Surrogate-model predictions (not simulated directly)

formula	space group	system	functional	result
Al2 Ni1 Rh2 Sn1 Ti3	Amm2, #38	-	ML-r2SCAN meta-GGA	resistivity scaling figure of merit ρλ for the best axis 24.7 ×10⁻¹⁶ Ω m²
Cl1 La1 Se1	R3m, #160	-	ML-r2SCAN+rVV10 shifted to the HSE06 gap	static refractive index n(0) 2.25
Y3Ho2V6Fe4Pt45	P-6m2	-	ML-r2SCAN meta-GGA	minimum unscreened plasma energy over polarizations 1.88 eV
N1 O1 P1 Sn2	P3m1, #156	-	ML-r2SCAN meta-GGA	phonon contribution to the Helmholtz free energy (T = 298 K) 20 meV atom⁻¹
Sr8La3CeO12	P2/m	-	ML-r2SCAN+U	phonon contribution to the Helmholtz free energy (T = 298 K) -3 meV atom⁻¹
Pt3 Zn4	C2/m, #12	-	ML-r2SCAN meta-GGA	ε2^inter(3 eV) 10.3
Ba3 Ca1 Ge2 O6	P3̄m1, #164	at 300 kelvin	ML-r2SCAN meta-GGA	90% thermal conductivity accumulation frequency 196 1/cm
RuGeN2	P63/mmc	-	ML-HSE06 hybrid DFT	real part of the refractive index 3.30